Surrogate-model predictions for materials that may not exist

With an ML model of the study of a defect (r²SCAN+rVV10, against HSE06's band edges), we obtain for interstitial Fe in BiSb7Te12 [C2/m] (remark: further charges may be stable) a defect formation energy at mid-gap under the most favorable growth conditions of 1.56 eV.
Calculations on an arsenic vacancy (VAs) in B₂AsP [R3m] with ML-r²SCAN with HSE06 band edges (remark: further charges may be stable) yield a charge-state transition level (-/0) referenced to the VBM of 0.87 eV.
Calculations on Cmce CoGe2(201) on Fm-3m MnSe(100) with ML-r²SCAN+rVV10 with HSE06 band edges (remark: this method failed a lab check) yield an n-SBH of 1.46 eV.
Calculations on YNRh [Pnma] with ML-DFT-r2SCAN yield an E_form of -1.13 eV per atom.
Calculations on Ga2Bi2AsP3O16 [Cm] with ML-r²SCAN+U yield an effective hole mass of 3.6 m₀.
With ML-DD-RSH-CAM, we obtain for silver at an interstitial site (Agᵢ) in lithium triniobate [C2/c] (remark: further charges may be stable) a charge-state transition level (-/0) referenced to the VBM of 4.95 eV.
With ML-r²SCAN+rVV10, we obtain for bilayer SbO2 (remark: this method failed a lab check) a separation energy per unit area of 0.485 J/m2.
With ML-DFT-r2SCAN, we obtain for the (110) K₂SrBeSb₂ surface [Pmc2₁] an ionization potential (IP) of 2.55 eV.